Estimates for ideal, clean interfaces

compound & theory & separation work [J/m2] \\
\hline
C2/m Nb6C5(11-1) on Fm-3m Pb(111) & ML-estimated r2SCAN+rVV10 & 2.1 \\